- AgCsO [I4/mmm], gadolinium-for-silver substitution: ML-HSE (remark: further charges may be stable; 4f levels left out) (+1/0) defect level above the top of the valence band 2.35 eV